# A fitted model's guesses (not first-principles results)

Calculations on monoclinic HgCuZnF7 (mercury copper zinc fluoride) [P21/c] with ML-r²SCAN yield a distance to the next conduction band of its spin of 0.00 eV.